Machine-learning estimates, not calculations

compound	method	remark	work of separation [J/m²]
CuInTe2(110) [I-42d] covered by Mo3B2(110) [P4/mbm]	surrogate r2SCAN+rVV10	this method failed a lab check: work of separation	2.5
Ca4Bi2O(001) [I4/mmm] covered by Ba2ZrO4(001) [I4/mmm]	surrogate r2SCAN+rVV10	-	0.6
Ta3N5(001) [Cmcm] covered by PtTe(0001) [R-3m]	surrogate r2SCAN+rVV10	this method failed a lab check: work of separation	0.8
FePt(100) [P4/mmm] covered by Sr2Ru3O10(10-1) [C2/m]	surrogate r2SCAN+rVV10	-	3.7
R-3m RbDyO2(10-11) on P-3m1 SnSe2(0001)	surrogate r2SCAN+rVV10	-	0.4
PrH2(110) [Fm-3m] covered by V3Sb(110) [Pm-3n]	surrogate r2SCAN+rVV10	-	2.7
CaSnO3(010) [Pnma] covered by AgAuF4(100) [I4/mcm]	surrogate r2SCAN+rVV10	-	1.2
LaZn5(0001) [P6/mmm] covered by Ni(111) [Fm-3m]	surrogate r2SCAN+rVV10	-	3.5
GdScO3(110) [Pnma] covered by PtCoO2(0001) [R-3m]	surrogate r2SCAN+rVV10	this method failed a lab check: work of separation	2.6
Li(110) in contact with Sr-ended SrZrO3(010) (orthorhombic perovskite type)	surrogate r2SCAN+rVV10	this method failed a lab check: a work of adhesion's change between two substrates	0.9
Pm-3m YZn(100) on Fm-3m NaI(110)	surrogate r2SCAN+rVV10	this method failed a lab check: work of separation	0.6
I4/mcm Hf2Si(001) on R-3m TlBiTe2(10-14)	surrogate r2SCAN+rVV10	this method failed a lab check: work of separation	2.5
Rb2CaH4(001) [I4/mmm] covered by V5Si3(100) [I4/mcm]	surrogate r2SCAN+rVV10	this method failed a lab check: work of separation	0.7
Fm-3m PbF2(110) on F-43m SiC(100)	surrogate r2SCAN+rVV10	-	1.4
Ca(001) in contact with TaC(001) (rock salt type)	surrogate r2SCAN+rVV10	this method has passed no lab check, and failed one on pairs that react	1.5
PdGa(100) [P213] covered by In(001) [I4/mmm]	surrogate r2SCAN+rVV10	-	1.7
YSi2(001) [I41/amd] covered by ThNi2(10-10) [P6/mmm]	surrogate r2SCAN+rVV10	-	4.4
TlBiTe2(10-14) [R-3m] covered by BaSe(100) [Fm-3m]	surrogate r2SCAN+rVV10	-	0.7
CoPt(100) [P4/mmm] covered by NdTe(100) [Fm-3m]	surrogate r2SCAN+rVV10	-	2.7
TiH2(101) [I4/mmm] covered by Y2C(0001) [R-3m]	surrogate r2SCAN+rVV10	-	2
Co2MnGa(110) [Fm-3m] covered by MgAg(111) [Pm-3m]	surrogate r2SCAN+rVV10	-	2.5
AlSb(110) [F-43m] covered by LaMg2(111) [Fd-3m]	surrogate r2SCAN+rVV10	this method failed a lab check: work of separation	1.8
PtCoO2(0001) [R-3m] covered by NbIr(101) [P4/mmm]	surrogate r2SCAN+rVV10	-	6.7
Cmcm YGe(001) on Fm-3m Ag(111)	surrogate r2SCAN+rVV10	-	1.6